Surrogate-model predictions

With ML-predicted r²SCAN+rVV10, we obtain for Fm-3m Rb2O(110) on R-3m SrNiF6(10-10) a work of separation of 1.81 J/m².
Calculations on a Pb (001) coating on NiSi₂ (111) (fluorite structure) with ML-predicted r²SCAN+rVV10 (remark: this method has passed no lab check, and failed one on pairs that react) yield a work of separation of 1.27 J/m².
With ML-predicted r²SCAN+rVV10, we obtain for the tetragonal ZrAl₃ (101)/rhombohedral Ti₅Al₂C₃ (0001) interface a work of separation of 3.49 J/m².
With ML-predicted r²SCAN+rVV10, we obtain for the cubic Rb₂O (111)/orthorhombic Ag₂BaSnS₄ (100) interface a work of separation of 0.34 J/m².